Predictions of a model fitted to DFT for materials that may not exist (not calculations):

We ran ML-r²SCAN on a (31-2)-oriented surface of RbBeNbO4 (space group No. 12) and found that its specific surface energy is 0.4 J m⁻².
We ran ML-r²SCAN on ScIrO3 (space group No. 62) and found that its static ε_r is 21.